Compound, Theory, Remark, Result
R-3 NaBiO3(0001) on Fm-3m SrTe(100), ML-r²SCAN+rVV10 with HSE06 band edges, -, valence band lineup (NaBiO₃ measured from SrTe) -3.17 eV
interface between YPd₃ and Si(111), ML-r²SCAN with HSE06 band edges, this method failed a lab check, Schottky barrier Φ_n 0.58 eV
In₀.₁₂₅Ga₀.₈₇₅As₀.₀₆₂₅Sb₀.₉₃₇₅/In₀.₃₇₅Al₀.₅Ga₀.₁₂₅As₀.₅Sb₀.₅ heterojunction on GaSb(001), ML-HSE06 with spin–orbit coupling, this method failed a lab check, conduction band lineup (In₀.₃₇₅Al₀.₅Ga₀.₁₂₅As₀.₅Sb₀.₅ measured from In₀.₁₂₅Ga₀.₈₇₅As₀.₀₆₂₅Sb₀.₉₃₇₅) 0.11 eV
Pd(001) on litharge-structured SnO(001), ML-r²SCAN+rVV10 with HSE06 band edges, -, Schottky barrier Φ_n 0.01 eV